These calculated values have been blurred a little, so none is exact.

According to approximate HSE, the max. E_TS over solute jumps for Be migration by the vacancy mechanism in AlAs (F-43m, zinc-blende, on Al's site, paired with a vacancy of Al, charge -4) (remark: The guest and the vacancy have formal charges of one sign, so they may repel, and be kept together only by the definition) equals 2.02 eV.
In the case of V_Co-mediated Au_Co diffusion in hcp cobalt metal, the max. E_TS over solute jumps from approximate r²SCAN is 1.54 eV.
The entry for V_Cd-mediated Cu_Cd diffusion in zinc-blende cadmium(II) telluride (-2 charge state, unpaired electrons: 1) records the approximate HSE max. E_TS over solute jumps as about 1.1 eV.
The approximate HSE value of the max. E_TS over solute jumps for S migration by the vacancy mechanism in AlAs (F-43m, zinc-blende, on As's site, paired with a vacancy of As, charge -2) is 2.65 eV.
With the approximate r²SCAN functional, the max. E_TS over solute jumps for V_O-mediated F_O diffusion in rutile tin(IV) oxide (+3 charge state) (remark: The guest and the vacancy have formal charges of one sign, so they may repel, and be kept together only by the definition) works out to 1.0 eV.
In the approximate HSE description of V_Zn-mediated In_Zn diffusion in zinc-blende ZnTe (-1 charge state), the max. E_TS over solute jumps is 1.48 eV.
The approximate HSE result for the max. E_TS over solute jumps of V_Al-mediated Si_Al diffusion in zinc-blende aluminium arsenide (-2 charge state) is about 2.14 eV.
At the approximate r²SCAN level, the max. E_TS over solute jumps for V_N-mediated C_N diffusion in rock-salt titanium(III) nitride is 5.00 eV.
For V_S-mediated N_S diffusion in bulk 2H-tungsten(IV) sulfide (-1 charge state), the max. E_TS over solute jumps expected from approximate r²SCAN is about 3.29 eV.
